# ML estimates (not calculations)

Sr4Ba4SiGeTe2Se2 (P-1)
functional: ML-r2SCAN
B_0: 31.9 GPa

Na5CaTiNbSe8 (P21212)
functional: ML-r2SCAN+rVV10
B_0: 28.5 GPa

Cs2Ca2Te2PdC4O16 (P-1)
functional: ML-r2SCAN
B_0: 32.8 GPa

Y3Nb3Pt2 (R32)
functional: ML-r2SCAN
B_0: 117 GPa

CuZr2Ba2P3 (P63/mmc)
functional: ML-r2SCAN
B_0: 73 GPa

Be6CdHgTe4S4 (P2)
functional: ML-r2SCAN+rVV10
B_0: 68 GPa

BaCa(O2)2 (P4/mmm)
functional: ML-r2SCAN
B_0: 88 GPa

La2O5·H2O (P1)
functional: ML-r2SCAN+D4
B_0: 73 GPa

Ce2CaSe2F4 (I4/mmm)
functional: ML-r2SCAN
B_0: 86 GPa

FeCr3Se6 (Fdd2)
functional: ML-r2SCAN
B_0: 60 GPa

orthorhombic bismuth metasilicate (Cmc21)
functional: ML-r2SCAN
B_0: 80 GPa

Al5BO5 (R3)
functional: ML-PBEsol
B_0: 107 GPa

GaSiO2 (Cmcm)
functional: ML-r2SCAN
B_0: 62 GPa

CuPtNi2 (Cmmm)
functional: ML-PBEsol
B_0: 230 GPa

zinc selenogallate (I-4)
functional: ML-r2SCAN+rVV10
B_0: 47.2 GPa

In2LiAsTeS (P-4m2)
functional: ML-r2SCAN+rVV10
B_0: 39.7 GPa